Estimates for ideal, clean interfaces

Calculations on zirconium monosilicide (111) [Cmcm] on a TbHg(100) [Pm-3m] substrate with estimated r2SCAN+rVV10 yield an ideal work of separation of 2.55 J/m2.
With estimated r2SCAN+rVV10, we obtain for barium titanate (100) [Amm2] on a palladium disulfide (001) [Pbca] substrate an ideal work of separation of 0.7 J/m2.
With estimated r2SCAN+rVV10, we obtain for sodium sulfide (111) [Fm-3m] on a barium titanate (010) [Amm2] substrate an ideal work of separation of 0.45 J/m2.
Calculations on V3Sb(100) [Pm-3n] on an indium bismuthide (001) [P4/nmm] substrate with estimated r2SCAN+rVV10 yield an ideal work of separation of 2.1 J/m2.